A fitted model's guesses (not simulated directly)

[ML-r2SCAN] trigonal Cd3Ga3Ni6SnAu5 in P3m1: estimated band gap = 0.0 eV